Surrogate-model predictions

We ran ML-predicted HSE06 on the Sc-on-Zr substitution paired with Cu at a site normally held by Zr at nearest-neighbour distance in monoclinic ZrO2 [P21/c] (remark: shallow levels aren't counted) and found that its (-2/-3) level measured from the valence band maximum is 2.2 eV. When a nearest-neighbor pair of an extra, interstitial Cu atom and a Cr interstitial in silicon is calculated with surrogate HSE06 (remark: shallow levels aren't counted), the +1/0 thermodynamic level (from VBM) is 1.07 eV. When a nearest-neighbor pair of zinc substituting for aluminum and substitutional carbon on the oxygen sublattice in θ-Al2O3 is calculated with ML-predicted HSE06 (remark: shallow levels aren't counted), the transition level above valence band (-2/-3) is 5.39 eV. We ran ML-estimated HSE06 on the first-neighbour pair formed by the Zn-on-Ga substitution and Ti on the Ga sublattice in zinc-blende GaAs [F-43m] (remark: shallow levels aren't counted) and found that its transition level above valence band (0/-1) is 0.97 eV.